Output of a DFT surrogate for known or invented materials (not calculations)

ML-r²SCAN with HSE06 band edges predicts that a Lu-on-P antisite in lutetium metaphosphate (LuP3O9) (space group Cc) (remark: further charges may be stable) has a transition level ε(1+/0) measured from the VBM of 1.63 eV.